Machine-learning estimates for real and hypothetical materials.

At the ML-r2SCAN+rVV10 level, Ag2GaSnTe4 in Fd-3m shows a B0 of 57 GPa.
According to ML-hybrid DFT (HSE06), glassy germanium-antimony-tellurium (13 at.% Ge, 17 at.% Sb and 70 at.% Te) (remark: a learned potential made the glass) has a predicted gap without tail states of 1.18 eV.
According to ML-r2SCAN+U, Lu5Cu3O12 in I213 has an electron effective mass of 4.4 m0.
According to ML-DFT (r2SCAN), amorphous SiO2/HfO2 with an oxide layer of 75% Lu and 25% P (remark: a learned potential made the glass; this method failed a lab check; the HfO2 is largely crystalline) has a ΔVth of -0.247 V.
According to ML-DFT (r2SCAN), YPb2 on AlN (000-1) has an areal energy density of the interface of 1.35 J m⁻².
At the ML-r2SCAN+rVV10 level, trigonal Cl2Cu3H6MgO6 in No. 164 shows an electron effective mass of 14.2 m0.
At the ML-r2SCAN+rVV10 level, rhombohedral Cs4PaS8Y3 in No. 166 shows a heat of formation of -2.05 eV atom⁻¹.
At the ML-r2SCAN+rVV10 level, monoclinic potassium perrhenate in No. 14 shows a predicted band gap Eg of 4.72 eV.
According to ML-r2SCAN+rVV10, the (0001) trigonal Br6FeZr surface in No. 163 has a surface energy of 0.12 J m⁻².
At the ML-r2SCAN+rVV10 level, MgGa2S4 in Imma shows a predicted band gap Eg of 1.01 eV.
At the ML-hybrid DFT (HSE06) level, GeNbO3N in P21/c shows a clamped-ion dielectric permittivity ε(∞) of 5.37.
According to ML-hybrid DFT (HSE06), the (01-1) triclinic AsF6Sb surface in No. 2 (from the bulk band edges) has a VBM depth below vacuum of 8.17 eV.
According to ML-DFT (r2SCAN), tetragonal MgMn5Sc4 in No. 123 has a B0 of 57 GPa.
According to ML-DFT (r2SCAN), HgCd4Te5 in R3m has a heat of formation of -0.48 eV atom⁻¹.
At the ML-r2SCAN with HSE06's shift level, glassy Si28.7Te6.7O51.6N12.9 (remark: a learned potential made the glass; this method failed a lab check) shows a predicted Tauc gap of 3.91 eV.
At the ML-DFT (r2SCAN) level, the Hg–Mg exchange defect in orthorhombic HgMg2S3 in No. 38 (charge: 0) shows an antisite pair formation energy (nearby sites) of -0.06 eV.
According to ML-r2SCAN+rVV10, the (10-11) hexagonal Os3SiY2 surface in No. 194 has a surface energy of 2.15 J m⁻².
At the ML-HSE06 on a learned potential's paths level, Cd diffusing interstitially in rhombohedral Al4CdP4Se in No. 160 (ion charge: 2, path: the easiest) shows a migration energy barrier of 0.45 eV.
At the ML-DFT (r2SCAN) level, the (11-20) hexagonal O3PtRa surface in No. 186 (from the bulk band edges) shows a VBM depth below vacuum of 5.14 eV.
At the ML-r2SCAN+U level, the (10-2) triclinic Bi2O9S2 surface in No. 2 (from the bulk band edges) shows a VBM depth below vacuum of 7.80 eV.
According to ML-r2SCAN with hybrid band edges, amorphous P0.6Al0.4O2.1 on AlGaAs2 (remark: a learned potential made the glass; this method failed a lab check) has a ΔEc (P0.6Al0.4O2.1 relative to AlGaAs2) of 2.93 eV.
According to ML-DFT (r2SCAN), tetragonal AgAuBa3Co in No. 124 has a predicted band gap Eg of 0.00 eV.
According to ML-r2SCAN+rVV10 with HSE06 band edges, P6/mmm ScB2(10-11) on R-3m SrCN2(01-12) (remark: this method failed a lab check) has a Schottky barrier height for electrons of 1.39 eV.
According to ML-hybrid DFT (HSE06), triclinic AsCl4H8O3Ti7 in No. 2 has a predicted band gap Eg of 1.14 eV.
At the ML-r2SCAN+rVV10 level, the Fd-3m LaMg2 (100)/P-4m2 CdZnTe2 (100) [zincblende (110)] interface (remark: this method failed a lab check) shows a work of interfacial separation of 1.47 J m⁻².
At the ML-r2SCAN with HSE06 band edges level, NbZn3 on AlN(0001) (remark: this method failed a lab check) shows a Schottky barrier height for electrons of 2.60 eV.
At the ML-r2SCAN+rVV10 level, tetragonal As4Hf3Ni4 in No. 121 (temperature: 300) shows an isotropic average of the lattice thermal conductivity tensor at room temperature without isotopic disorder (phonon Boltzmann equation, r2SCAN meta-GGA) of 8.0 W/m·K.
According to ML-r2SCAN+rVV10, monolayer GeSe on Pt(100) has an unrelaxed work of separation W_sep of 3.01 J m⁻².
According to ML-DD-RSH-CAM, a vacant Se site (Va_Se) in trigonal Ca2HgSe4Si in No. 162 (remark: further charges may be stable) has an acceptor ionization energy (−1/0) of 2.19 eV.
According to ML-vdW-DF3-opt2, rhombohedral NaORb in No. 166 has a heat of formation of -1.18 eV atom⁻¹.
According to ML-DFT (r2SCAN), orthorhombic Ge2La3Pd2 in No. 71 has a heat of formation of -0.93 eV atom⁻¹.
According to ML-HSE06 + spin-orbit coupling, the AlAs0.25P0.4375Sb0.3125–GaAs heterointerface, pseudomorphic on Si0.5Ge0.5(110) (remark: this method failed a lab check) has a valence band offset of AlAs0.25P0.4375Sb0.3125 with respect to GaAs of -0.13 eV.